Crystal, Symmetry, Method, Real part of the dielectric function at 633 nm
Al3 Cu4 Ti2 Zn8 Zr1, P21/m, ML-r²SCAN, 0.9
FeRh3Ga2, P4/mmm, ML-r²SCAN, 7.7
Mg1 Ni2 V1, Fm-3m, ML-r²SCAN, 7.5
Ge1 Sc4 Se2, Cmcm, ML-r²SCAN, 3.4